Approximate values from a learned model for materials that may not exist (not simulated directly)

When P63mc MoN(10-10) on P63/mmc SrCuAs(10-10) is calculated with ML-r2SCAN+rVV10 with HSE06 band edges (remark: this method failed a lab check), the n-type Schottky barrier height is 0.6 eV.
We ran ML-DFT (r2SCAN) on V as a dilute alloying solute in Pd (palladium) and found that its solution energy relative to the elemental solute is -1.5 eV.
We ran ML-r2SCAN+rVV10 with HSE06 band edges on a BAs(111)B/KMgF₃(100) heterostructure and found that its valence-band edge of BAs above that of KMgF₃ is 4.2 eV.
We ran ML-DFT (PBEsol) on the (101̄0) face of Sn₃AlY₅ [P6₃/mcm, hexagonal] and found that its work function Φ is 4.1 eV.
We ran ML-DFT (r2SCAN) on MnMgBa₂O₆ [Fm3̄m, cubic] and found that its bulk modulus K is 132 GPa.
We ran ML-r2SCAN+U on VSnO₄ [P4̄2₁m, tetragonal] and found that its bulk modulus K is 231 GPa.
We ran ML-DFT (r2SCAN) on LaTlF₄ [P4/mmm, tetragonal] and found that its bulk modulus K is 64 GPa.
When a WS₂(0001)/tetragonal PbTiO₃(100) heterostructure is calculated with ML-r2SCAN+rVV10 with HSE06 band edges, the valence-band edge of WS₂ above that of PbTiO₃ is 0.5 eV.